| formula | space group | case | theory | remark | result |
|---|---|---|---|---|---|
| Al15Co4Ru8Pt2Au | Cmcm | - | ML-r²SCAN | - | compression modulus 201 GPa |
| NaPtO2 | C2/m | - | ML-r2SCAN+U | - | m_e* 1.53 m0 |
| BiRhO(100) slab | No. 198 | - | ML-r²SCAN | - | surface energy 0.80 J/m2 |
| Mg7ZnS8 | P4/mmm | Mg migration by the vacancy mechanism, charge: 2, path: the easiest | ML-HSE06 on a learned potential's paths | - | migration barrier 1.11 eV |
| Au(111) on B-ended VB2(0001) (aluminium diboride structure) | - | - | ML-r2SCAN+rVV10 | this method failed a lab check | reversible work per unit area to separate the interface into two free surfaces 2.31 J/m2 |
| Si13H17ClO2S | No. 2 | - | ML-HSE06 | - | predicted bandgap energy 3.69 eV |
| amorphous La58P33Ga9 oxynitride with 25% N | - | - | ML-r2SCAN+rVV10 | a learned potential made the glass | Young modulus 78 GPa |
| GaAl2BN4 | No. 4 | N self-interstitial | ML-HSE06 | further charges may be stable | ε(0/-1) − E_v 2.49 eV |
| Tl2Mg3Te4 | No. 62 | - | ML-r2SCAN+rVV10 | - | formation enthalpy -0.76 eV per atom |
| Im-3m W(100) on Pm-3m Pd3Sn(100) | - | - | ML-r2SCAN+rVV10 | this method failed a lab check | work per unit area to separate the interface into two free surfaces 4.84 J/m2 |
| InCrAs(110) slab | No. 46 | - | ML-r²SCAN | - | sulfur adsorption energy calculated with the r²SCAN functional -1.21 eV |
| Ti2VMo2 | No. 139 | - | ML-r²SCAN | - | plasma energy 4.55 eV |